Estimates, from a fitted model

Columns: ML-estimated direct gap [electron-volts]; ML-estimated high-frequency permittivity
TbCo0.3Mn0.7O3 1.89, 5.3
Ge2Te5 0.65, 20.2
Zn2H9C6N12Cl 5.64, 2.70
Ni(SiP)3 1.30, 16.2
Li4Pt4PdO12 2.22, 6.2
Sr4Pr4FePO14 3.04, 3.91
DyTeBr 2.28, 5.6
ZnAl1.65Ga0.35O4 6.34, 3.14
Ca2Zr2InN5 2.68, 7.5
Tl3CrBi3SbSe10 0.69, 14.6
AgI7In2 2.41, 4.69
In6PbSe10 1.82, 8.0
Yb1.4Er0.6Ta2S7 0.85, 9.9
Ba2BNbO6 4.07, 3.97
Tl2Rh2SeS3 0.96, 12.8
Ba2Te5 1.03, 10.1
Ba0.9Sr0.1ZrN2 1.93, 6.7
Ge2PH11 6.03, 3.11
LaSeI 2.92, 5.6
Ca14Zr2Al9N21 3.57, 4.98
Si0.0255Mn0.0005Ge0.966Sn0.008 0.87, 16.3
AgCu2SbSe4 0.58, 12.6
Co(ClO3)2 4.22, 2.84
MgFe1.8Ga0.2O4 2.46, 4.42